Formula; Symmetry; System; Theory; Work function φ [eV]
Sc3Bi; Cmcm; (010) surface; ML-DFT (r2SCAN); 3.5
Ru5Ir4(0001) surface; #166; -; ML-DFT (r2SCAN); 5.3